Properties predicted by machine learning.

Ge/Si0.46875Ge0.46875Sn0.0625 on Ge(110); ML-HSE06+SOC (remark: this method failed a lab check); valence band offset of the first layer with respect to the second layer 0.26 eV
In0.125Ga0.875As0.6875P0.3125/Al0.4375Ga0.5625As0.9375Sb0.0625 on InP0.9375Sb0.0625(110); ML-HSE06+SOC (remark: this method failed a lab check); valence band offset of the first layer with respect to the second layer 0.07 eV
In<sub>0.125</sub>Al<sub>0.875</sub>As<sub>0.375</sub>P<sub>0.625</sub>/AlGaAs (Al fraction 0.1875) interface grown on InP(001); ML-HSE06+SOC (remark: this method failed a lab check); valence band offset of the first layer with respect to the second layer -0.55 eV
SiGe (Ge fraction 0.25)/SiGe (Ge fraction 0.71875) interface grown on In<sub>0.25</sub>Ga<sub>0.75</sub>As(110); ML-HSE06+SOC (remark: this method failed a lab check); valence band offset of the first layer with respect to the second layer -0.26 eV
SiSn (Sn fraction 0.03125)/SiGe (Ge fraction 0.96875) interface grown on Si<sub>0.75</sub>Ge<sub>0.25</sub>(110); ML-HSE06+SOC (remark: this method failed a lab check); valence band offset of the first layer with respect to the second layer -0.86 eV
GaSb/In<sub>0.1875</sub>Al<sub>0.8125</sub>As<sub>0.875</sub>Sb<sub>0.125</sub> interface grown on GaAs(001); ML-HSE06+SOC (remark: this method failed a lab check); valence band offset of the first layer with respect to the second layer 1.29 eV
Ge/AlGaAs (Al fraction 0.8125) interface grown on Ge<sub>0.875</sub>Sn<sub>0.125</sub>(001); ML-HSE06+SOC (remark: this method failed a lab check); valence band offset of the first layer with respect to the second layer 1.04 eV
In<sub>0.9375</sub>Ga<sub>0.0625</sub>As<sub>0.9375</sub>Sb<sub>0.0625</sub>/In<sub>0.1875</sub>Al<sub>0.8125</sub>As<sub>0.75</sub>Sb<sub>0.25</sub> interface grown on In<sub>0.8125</sub>Ga<sub>0.1875</sub>P(001); ML-HSE06+SOC (remark: this method failed a lab check); valence band offset of the first layer with respect to the second layer 0.36 eV